Surrogate-model predictions

Crystal & Functional & Remark & Work of separation [J/m^2] \\
\hline
tetragonal TaNi$_{2}$ (001) on monoclinic Ba$_{2}$Bi$_{2}$O$_{5}$ (100) & surrogate r2SCAN+rVV10 & this method failed a lab check: work of separation & 1.45 \\